Approximate values from a learned model (not calculations).

Calculations on the (101) surface of Ba2CuGe (P21/m) with ML-GGA-PBEsol yield a surface energy of 0.46 J/m2.
Calculations on InSb/In0.4375Ga0.5625As on In0.46Al0.54As(001) with ML-HSE06+SOC (remark: this method failed a lab check) yield a hole barrier from the first layer into the second of 1.19 eV.